Read every value below as a machine-learned estimate of what the stated method would give, not as a calculation or measurement. Some random noise has been added.

Going by surrogate HSE06, the pair dissociation energy (energy needed to split the neutral pair into isolated neutral defects) for a defect pair in bulk 2H-WS2 with the vanadium interstitial next to Co at a site normally held by W should be about 3.0 eV.
If surrogate HSE06 is used for one As atom in place of a host P atom as a nearest neighbour of the F interstitial in InP (F-43m), the resulting binding energy (cost of moving the two defects far apart, all species neutral) is 0.8 eV.
Q: What is the surrogate HSE06 total binding energy (energy released on assembling the neutral cluster from isolated neutral defects) for a monovacancy with one Te and one Si substituted in its first shell in Ge? A: 2.2 eV.
In surrogate r2SCAN, the bulk-to-interface segregation energy associated with one Co atom in an interstitial position at the plane of contact between amorphous Al2O3 and Si(001) (remark: an idealized interface; a learned potential made the glass) is about 0.4 eV.
The surrogate HSE06 binding energy (separated minus paired, all defects neutral) for the Mo-on-N substitution and the Fe_i defect in adjacent positions in the Si2N2O lattice is 3.8 eV.
The table lists the surrogate HSE06 defect-pair binding energy (all species neutral, positive for attraction) for a complex of Br substituting for Si and Hf on the Si sublattice at nearest-neighbour separation in silicon as 1.94 eV.
Entry for the Pt(111)-on-Ta3N5(110) (pseudobrookite structure) interface carrying 8.9e14 S atoms per square centimetre (remark: this method failed its lab check): surrogate r2SCAN+rVV10 work of separation = 0.3 J/m2.
Surrogate r2SCAN | an interstitial Zr atom at the interface of ZrIr3 on SiGe(001) (remark: an idealized interface) | best-site segregation energy (interface minus semiconductor interior) | about -2.93 eV
As for Ni(001) on rock salt-type TiN(001) with 3.7 C atoms per square nanometre between them (remark: not checked against measurements), the relaxed work of adhesion with surrogate r2SCAN comes out at 1.3 J/m².
Method: surrogate r2SCAN+rVV10; property: relaxed separation work (lower of the values for leaving the impurity on the film or on the substrate); structure: Nb(110) on Si-ended La2SiO5(010) (X1 oxyorthosilicate structure) with 3/4 ML of S where the two meet (remark: this method failed a lab check: a work of adhesion's change between two substrates); value: 0.5 J/m2.
In the surrogate HSE06 description of a vacancy decorated with two Zn and one B on adjacent substitutional sites in germanium, the total binding energy (fully separated minus clustered, neutral charge states throughout) is about 2.7 eV.
Going by surrogate r2SCAN+rVV10, the work of separation (relaxed separated slabs minus the joined interface, per unit area, with the impurity on its preferred side) for Ag(111)/Mo5Si3(101) (W5Si3 structure) with 8.7 Al atoms per square nanometre between film and substrate (remark: this method has passed no lab check, and failed one on pairs that react) should be about 2.7 J/m2.
When W(110) bonded to S-ended 211 MAX-type Ti2SC(0001) with F at an areal density of 13.6 nm^-2 in between (remark: this method has passed no lab check, and failed one on pairs that react) is treated with surrogate r2SCAN+rVV10, the relaxed separation work (lower of the values for leaving the impurity on the film or on the substrate) is about 0.4 J/m².
System: substitutional Pt immediately neighbouring In occupying one Si site in Si; functional: surrogate HSE06; neutral-pair binding energy (positive when the pair is more stable than its separate neutral parts): 0.57 eV.
